Surrogate-model predictions

lanthanum aluminate (10−10) covered by tin(100) / estimated r2SCAN+rVV10 (remark: this method failed a lab check: a work of adhesion's change between two substrates) / reversible work per unit area to separate the interface into two free surfaces: 0.69 J/m2
SrSn(111) grown on lead sulfide (100) / estimated r2SCAN+rVV10 (remark: this method failed a lab check: work of separation) / work per unit area to separate the interface into two free surfaces: 0.76 J/m2
Pnma PtGe(001) on P63/m Si3N4(10-10) / estimated r2SCAN+rVV10 (remark: this method failed a lab check: work of separation) / work per unit area to separate the interface into two free surfaces: 2.12 J/m2
titanium nitride (100) grown on ruthenium diphosphide (010) / estimated r2SCAN+rVV10 (remark: this method failed a lab check: work of separation) / work per unit area to separate the interface into two free surfaces: 1.64 J/m2
ZrW<sub>2</sub>(100) grown on tungsten disilicide (110) / estimated r2SCAN+rVV10 / work per unit area to separate the interface into two free surfaces: 4.35 J/m2
PdCu<sub>3</sub>(111) grown on YCu<sub>5</sub>(0001) / estimated r2SCAN+rVV10 / work per unit area to separate the interface into two free surfaces: 3.63 J/m2
I41/amd YPO4(100) on I4/mmm Th2N2Te(101) / estimated r2SCAN+rVV10 / work per unit area to separate the interface into two free surfaces: 0.8 J/m2
P21/m V2O5(001) on P-3m1 Hf2N2S(0001) / estimated r2SCAN+rVV10 / work per unit area to separate the interface into two free surfaces: 0.79 J/m2
Ce(001) on ZrO2(−111) (baddeleyite structure) / estimated r2SCAN+rVV10 (remark: this method failed a lab check: a work of adhesion's change between two substrates) / reversible work per unit area to separate the interface into two free surfaces: 1.72 J/m2
Mo<sub>3</sub>B<sub>2</sub>(201) grown on SrAs(10-10) / estimated r2SCAN+rVV10 (remark: this method failed a lab check: work of separation) / work per unit area to separate the interface into two free surfaces: 2.41 J/m2
dimolybdenum carbide (111) grown on chromium monoboride (111) / estimated r2SCAN+rVV10 / work per unit area to separate the interface into two free surfaces: 4.13 J/m2
Pd<sub>2</sub>Ge(10-10) grown on Sr<sub>3</sub>SiO(001) / estimated r2SCAN+rVV10 (remark: this method failed a lab check: work of separation) / work per unit area to separate the interface into two free surfaces: 1.78 J/m2